A fitted model's guesses for known or invented materials (not simulated directly)

We ran ML-DFT-r2SCAN on tetragonal ZrCo2Si2 (I4/mmm) (remark: without LO-TO splitting) and found that its ω_max(Γ) is 502 1/cm.

When NdCuB5O10 (Ibam) is calculated with ML-DFT-r2SCAN (remark: without LO-TO splitting), the ω_max(Γ) is 1481 1/cm.

When Li2AcAlS4 (C222) is calculated with ML-r2SCAN+rVV10 (remark: without LO-TO splitting), the ω_max(Γ) is 480 1/cm.

When tetragonal GaAl2(PO4)3 (P41212) is calculated with ML-DFT-r2SCAN (remark: without LO-TO splitting), the ω_max(Γ) is 1275 1/cm.

We ran ML-r2SCANh on monoclinic CaSr4O5 (C2/m) (remark: without LO-TO splitting) and found that its ω_max(Γ) is 443 1/cm.

When monoclinic BaAs2O6 (Cm) is calculated with ML-DFT-r2SCAN (remark: without LO-TO splitting), the ω_max(Γ) is 909 1/cm.

We ran ML-DFT-r2SCAN on rhombohedral TiZn3Ga7NiPt3 (R-3m) (remark: without LO-TO splitting) and found that its ω_max(Γ) is 263 1/cm.

When rhombohedral Mn2InCr3Se8 (R-3m) is calculated with ML-DFT-r2SCAN (remark: without LO-TO splitting), the ω_max(Γ) is 274 1/cm.

We ran ML-DFT-r2SCAN on orthorhombic BaLuAuSe3 (Cmcm) (remark: without LO-TO splitting) and found that its ω_max(Γ) is 179 1/cm.

We ran ML-DFT-r2SCAN on tetragonal CaAu2O2 (I41/amd) (remark: without LO-TO splitting) and found that its ω_max(Γ) is 568 1/cm.

When Sc4In3S7 (R-3m) is calculated with ML-DFT-r2SCAN (remark: without LO-TO splitting), the ω_max(Γ) is 350 1/cm.

When rhombohedral LaCeTeMo6S8 (R-3) is calculated with ML-r2SCAN+rVV10 (remark: without LO-TO splitting), the ω_max(Γ) is 417 1/cm.

We ran ML-DFT-r2SCAN on orthorhombic Ba4FeTaO8 (Cmmm) (remark: without LO-TO splitting) and found that its ω_max(Γ) is 752 1/cm.

When triclinic HgTa2F12 (P-1) is calculated with ML-r2SCAN+U+rVV10 (remark: without LO-TO splitting), the ω_max(Γ) is 733 1/cm.

We ran ML-DFT-r2SCAN on monoclinic KEuSiS4 (P21/m) (remark: without LO-TO splitting) and found that its ω_max(Γ) is 544 1/cm.

When orthorhombic CoBiS (Pbca) is calculated with ML-DFT-r2SCAN (remark: without LO-TO splitting), the ω_max(Γ) is 352 1/cm.

When orthorhombic Ba2InGa5O11 (Pcca) is calculated with ML-r2SCANh (remark: without LO-TO splitting), the ω_max(Γ) is 815 1/cm.

When RaSn2O2(OH)2 (P21/m) is calculated with ML-r2SCAN+rVV10 (remark: without LO-TO splitting), the ω_max(Γ) is 3629 1/cm.

We ran ML-DFT-r2SCAN on monoclinic Mg16Ti7SiO32 (C2) (remark: without LO-TO splitting) and found that its ω_max(Γ) is 799 1/cm.

When C6H9N15O4 (P-1) is calculated with ML-r2SCAN+rVV10 (remark: without LO-TO splitting), the ω_max(Γ) is 3252 1/cm.

When Cu3MoTe3Se (R3m) is calculated with ML-DFT-r2SCAN (remark: without LO-TO splitting), the ω_max(Γ) is 291 1/cm.

We ran ML-DFT-r2SCAN on trigonal K2Pb2Ti2O7 (P-3) (remark: without LO-TO splitting) and found that its ω_max(Γ) is 882 1/cm.

When tetragonal Cr2Al (I4/mmm) is calculated with ML-DFT-r2SCAN (remark: without LO-TO splitting), the ω_max(Γ) is 358 1/cm.

When trigonal CaTaSbO6 (P-31c) is calculated with ML-DFT-r2SCAN (remark: without LO-TO splitting), the ω_max(Γ) is 730 1/cm.

We ran ML-r2SCAN+U on BaPrCdCoO5 (P-1) (remark: without LO-TO splitting) and found that its ω_max(Γ) is 662 1/cm.

When tetragonal LaCo2P2 (I4/mmm) is calculated with ML-DFT-r2SCAN (remark: without LO-TO splitting), the ω_max(Γ) is 374 1/cm.

When orthorhombic BiSc2MoO8 (Cmmm) is calculated with ML-DFT-r2SCAN (remark: without LO-TO splitting), the ω_max(Γ) is 765 1/cm.

When BaNb2O6 (Pbam) is calculated with ML-DFT-r2SCAN (remark: without LO-TO splitting), the ω_max(Γ) is 865 1/cm.

We ran ML-r2SCAN+rVV10 on Cs7SiNi6Se8S3 (C2/m) (remark: without LO-TO splitting) and found that its ω_max(Γ) is 498 1/cm.

We ran ML-r2SCAN+U on monoclinic Ba9Ca3Y4Fe8O30 (P21/c) (remark: without LO-TO splitting) and found that its ω_max(Γ) is 764 1/cm.

When hexagonal SmTa7O19 (P-6c2) is calculated with ML-DFT-r2SCAN (remark: without LO-TO splitting), the ω_max(Γ) is 963 1/cm.

When monoclinic In2V4O13 (C2/m) is calculated with ML-r2SCAN+U (remark: without LO-TO splitting), the ω_max(Γ) is 1038 1/cm.